Surrogate-model predictions

## wurtzite ZnO (space group P63mc), Al on Zn's site next to interstitial Fe
ML-estimated HSE06 results
binding energy for Al_Zn⁺¹ + Fe_i⁺¹ -> (Al_Zn-Fe_i)⁺² (energy cost of separating the pair): -0.64 eV